Approximate values from a learned model for real and hypothetical materials (not calculations):

ML-DFT-r2SCAN predicts that Sr3Al12ZnGa2Pt (space group P-42m) has an elastic constant (C13) of 43 GPa. ML-DFT-r2SCAN predicts that rhombohedral Ca-Ru-Ni-Al compound CaRuNi₂Al₄ (space group R-3m, rhombohedral) has a permittivity at 633 nm (ε1) of -3.0.